formula; space group; case; theory; formation energy [eV]
Co₂W₄N; Fd3̄m; neutral Co vacancy (V_Co), Co-rich; ML-r²SCAN; 1.6